Machine-learning estimates, not calculations

| Compound | Space group | Case | Method | Result |
|---|---|---|---|---|
| diamond cubic Si | Fd-3m | Bi on Si's site next to Pd on Si's site | ML-estimated HSE06 | binding energy (positive if they attract) (Fermi level at mid-gap) 0.28 eV |
| 2H-aluminium nitride | - | (Mn_Al + Si_Al) complex | ML-HSE06 | binding energy (positive if they attract) (Fermi level at the valence band's top) -1.09 eV |